| Compound | Symmetry | Method | Formation energy with spin-orbit coupling [eV/atom] |
|---|---|---|---|
| Fr$_6$La$_4$Pu$_2$Si$_2$H$_2$S$_{15}$ | P-1, triclinic | ML-r2SCAN+rVV10 | -1.76 |